At the ML-r2SCAN+rVV10 level, a Fe(110) coating on Ta3N5(011) (pseudobrookite type) (remark: this method failed a lab check) shows a work of separation W_sep of 2.37 J/m2.
According to ML-r²SCAN, NaSrIrH6 [F-43m] has a predicted band gap of 3.75 eV.